Surrogate-model predictions

ML-predicted HSE06 run on β-Ga2O3, +3 state of I_O with a neighbouring V_O finished: energy barrier for diffusion (excluding formation) = 2.45 eV